rhombohedral Zr₆Ti₄Sn₅Ge₅ in R3̄m by ML-PBEsol -> shear modulus 64 GPa